Estimated by a model fitted to DFT

ML-predicted r²SCAN+rVV10 predicts that Fm-3m BaTe(100) on Pnma Ca2Sn(100) has a work of separation of 0.83 J/m². ML-predicted r²SCAN+rVV10 predicts that WC(10-10) on AgAlSe2(110) (remark: this method failed a lab check: work of separation) has a work of separation of 1.17 J/m². ML-predicted r²SCAN+rVV10 predicts that Hf3AlN(010) on TiSe(10-10) has a work of separation of 2.36 J/m². ML-predicted r²SCAN+rVV10 gives TaIrTe4(001) on ScSi(010) a work of separation of 1.07 J/m². ML-predicted r²SCAN+rVV10 predicts that TiAlN2(001) [rock salt (100)] on ZnAl2Te4(100) (remark: this method failed a lab check: work of separation) has a work of separation of 0.67 J/m². ML-predicted r²SCAN+rVV10 predicts that KZnF3(100) on Si(111) has a work of separation of 1.09 J/m². ML-predicted r²SCAN+rVV10 gives Hf2Si(001) on VN(100) a work of separation of 3.97 J/m². ML-predicted r²SCAN+rVV10 gives TaSi2(10-10) on TaB(010) a work of separation of 4.69 J/m². ML-predicted r²SCAN+rVV10 predicts that HoN(100) on CaIn2P2(0001) has a work of separation of 1.2 J/m². ML-predicted r²SCAN+rVV10 gives PtSn2(110) on MgCl2(0001) (remark: this method failed a lab check: work of separation) a work of separation of 0.22 J/m². ML-predicted r²SCAN+rVV10 gives Ta(110) on BaNbO3(100) a work of separation of 2.92 J/m². ML-predicted r²SCAN+rVV10 predicts that CoSn2(100) on ZrIr3(111) has a work of separation of 2.73 J/m². ML-predicted r²SCAN+rVV10 predicts that WB2(10-12) on TaS2(0001) has a work of separation of 1.46 J/m². ML-predicted r²SCAN+rVV10 predicts that a Co(0001)/HfC(001) stack (remark: this method has passed no lab check, and failed one on pairs that react) has a work of separation of 3.06 J/m². ML-predicted r²SCAN+rVV10 predicts that BaTe3(100) on Mg2Ge(111) has a work of separation of 1.04 J/m². ML-predicted r²SCAN+rVV10 predicts that V5Si3(110) on Sb(01-15) has a work of separation of 2.65 J/m². ML-predicted r²SCAN+rVV10 gives Sc3InN(110) on LaCuO3(11-20) a work of separation of 5.36 J/m². ML-predicted r²SCAN+rVV10 gives P4/mbm Hf3Ge2(111) on P4/mmm FeNi(001) a work of separation of 3.62 J/m². ML-predicted r²SCAN+rVV10 predicts that trigonal La2O3(0001) on 4H SiC(0001)B has a work of separation of 1.97 J/m². ML-predicted r²SCAN+rVV10 predicts that Fm-3m DyH2(110) on P4132 Nb3Al2C(110) has a work of separation of 2.38 J/m². ML-predicted r²SCAN+rVV10 gives CuInS2(110) on HoNiSb(110) a work of separation of 1.49 J/m². ML-predicted r²SCAN+rVV10 predicts that KrF2(112) on CaHI(001) has a work of separation of 0.23 J/m². ML-predicted r²SCAN+rVV10 gives ZnSnP2(110) on KHoS2(10-14) a work of separation of 0.6 J/m². ML-predicted r²SCAN+rVV10 predicts that NiSb(10-10) on Th(100) has a work of separation of 2.3 J/m².